Machine-learning estimates, not calculations

1. 4H-SiC, Ca_Si-Cu_Si complex: ML-estimated HSE06 binding energy with pair and constituents neutral 0.83 eV